All values below are estimates from a machine-learned model of what the named method would give, not calculations or measurements. Some random noise has been added.

What does ML-predicted r2SCAN give for the interface segregation energy of an interstitial C atom sitting between the Zr film and the Ge(100) surface (remark: an idealized interface)? about -3.11 eV.
The ML-predicted r2SCAN+rVV10 functional places the relaxed work of adhesion for B-terminated ScB2(11-21) coated with Sb(0001), with 11.5 Mn atoms per square nanometre at the boundary (remark: this method has passed no lab check, and failed one on pairs that react) at about 2.4 J/m².
Applied to Li on Al's site next to Sb on As's site in zinc-blende AlAs (F-43m), ML-predicted HSE06 gives the E_b (neutral pair from neutral constituents, energy cost of separating the pair) as 0.8 eV.
Based on ML-predicted HSE06, the total vacancy-dopant binding energy for the Mg3SbV cluster in diamond-cubic Ge (Fd3̄m) (remark: all defects neutral) is estimated at about 5.0 eV.
Density functional theory with ML-predicted HSE06 puts the complex binding energy (neutral defects, > 0 is attractive) for Hf replacing Ga paired with Re replacing Ga (HfGa–ReGa) in zinc-blende gallium(III) arsenide at 0.4 eV.
ML-predicted HSE06 binding energy (positive if they attract) (between neutral defects) for C on O's site next to Sb on O's site in rutile GeO2 (P42/mnm): 2.6 eV.
Estimated work of adhesion (energy per area to part the interface into relaxed surfaces, leaving the impurity where the energy is lower) for the Au(001)-on-TaB(101) interface carrying 11.4 Cl atoms per square nanometre (remark: this method has passed no lab check, and failed one on pairs that react) (ML-predicted r2SCAN+rVV10): about 0.8 J/m².
For the In(101)/ZrC(001) interface with 1.4e15 F atoms per square centimetre (remark: this method has passed no lab check, and failed one on pairs that react), ML-predicted r2SCAN+rVV10 gives the interfacial work of separation (both surfaces relaxed, impurity retained by the one that binds it more strongly) as about 1.45 J/m².
The ML-predicted r2SCAN work of separation for Pd2Si(11-21) covered first with 2.8e14 atoms/cm² of H and then with Au(001) (remark: not checked against measurements) is about 1.4 J/m².
The ML-predicted HSE06 value of the binding energy of the complex for neutral defects (> 0 is attractive) for B_{Si}-Fe_{Ge} in zinc-blende SiGe (No. 216, an ordered alloy) is 0.09 eV.
The ML-predicted r2SCAN+rVV10 impurity-modified work of separation for Sr(111)/TaN-terminated Ta2N(-12-11) with a sheet density of 1.3e15 H atoms per cm² between film and substrate (remark: this method has passed no lab check, and failed one on pairs that react) is about 1.74 J/m².
Based on ML-predicted HSE06, the pair binding energy for neutral defects (positive = bound) for a pair made of interstitial chromium and gallium-site nickel in beta-Ga2O3 is estimated at 3.4 eV.
For a system consisting of B at a site normally held by Si at the plane of contact between TiAl (L10) and SiGe(110) (remark: an idealized interface), the ML-predicted r2SCAN segregation energy per dopant atom is -0.93 eV.
